Estimated by a model fitted to DFT

With ML-r2SCAN+rVV10, we obtain for a rhombohedral LaAlO₃(011̄2)/rhombohedral KPrO₂(101̄4) stack an interface separation energy of 1.11 J m-2.
Calculations on P3121 IrGe4(10-11) on Fm-3m NbN(100) with ML-r2SCAN+rVV10 yield an interface separation energy of 1.76 J m-2.
Calculations on a bcc K(110)/α-CdP₂(110) stack with ML-r2SCAN+rVV10 (remark: this method failed a lab check: work of separation) yield an interface separation energy of 0.9 J m-2.
Calculations on an orthorhombic Cu₂GeTe₃(010)/B2 HoRh(110) stack with ML-r2SCAN+rVV10 yield an interface separation energy of 1.81 J m-2.
Calculations on a fcc Al(110)/cubic PtAl(110) stack with ML-r2SCAN+rVV10 yield an interface separation energy of 3.27 J m-2.
With ML-r2SCAN+rVV10, we obtain for a B20 PdGa(110)/fcc Cu(110) stack an interface separation energy of 3.13 J m-2.
With ML-r2SCAN+rVV10, we obtain for a hexagonal Mg(0001)/monoclinic Nb₂O₅(100) stack (remark: this method failed a lab check: work of separation) an interface separation energy of 1.34 J m-2.
Calculations on a fcc Al(100)/orthorhombic Sr₂Ge(001) stack with ML-r2SCAN+rVV10 (remark: this method failed a lab check: work of separation) yield an interface separation energy of 1.15 J m-2.
Calculations on an orthorhombic ThS₂(100)/β-KBiS₂(101̄4) stack with ML-r2SCAN+rVV10 yield an interface separation energy of 0.41 J m-2.
With ML-r2SCAN+rVV10, we obtain for Pm-3m SmRh(111) on P41212 SiO2(101) (remark: this method failed a lab check: work of separation) an interface separation energy of 3.04 J m-2.
Calculations on Fm-3m PbF2(111) on F-43m AlAs(111)B with ML-r2SCAN+rVV10 yield an interface separation energy of 0.96 J m-2.
With ML-r2SCAN+rVV10, we obtain for an orthorhombic Si₂N₂O(110)/hexagonal MoSe₂(0001) stack an interface separation energy of 0.34 J m-2.